Estimated by a model fitted to DFT

At the surrogate r²SCAN+rVV10 level, a rhombohedral NaBiO₃(0001)/hexagonal K₃P(101̄0) stack shows an ideal work of separation (W_sep) of 1.1 J/m2.
According to surrogate r²SCAN+rVV10, Pbcn W2C(101) on P63/mmc Os(0001) has an ideal work of separation (W_sep) of 5.05 J/m2.
At the surrogate r²SCAN+rVV10 level, an orthorhombic SiS₂(010)/tetragonal CaHI(001) stack shows an ideal work of separation (W_sep) of 0.24 J/m2.
At the surrogate r²SCAN+rVV10 level, rutile-type ZnF₂(110) covered by Ni(001) (remark: this method failed a lab check: a work of adhesion's change between two substrates) shows a separation work of 0.96 J/m2.
At the surrogate r²SCAN+rVV10 level, I4/mmm La2BiO2(101) on Pm-3m CoAl(100) shows an ideal work of separation (W_sep) of 2.68 J/m2.
At the surrogate r²SCAN+rVV10 level, Fm-3m Ag(100) on Fm-3m ThP(100) shows an ideal work of separation (W_sep) of 1.67 J/m2.
At the surrogate r²SCAN+rVV10 level, C2/m NbTe2(10-1) on Fm-3m TaC(100) shows an ideal work of separation (W_sep) of 0.72 J/m2.
At the surrogate r²SCAN+rVV10 level, an orthorhombic Cr₃C₂(100)/tetragonal MnIr(101) stack shows an ideal work of separation (W_sep) of 4.44 J/m2.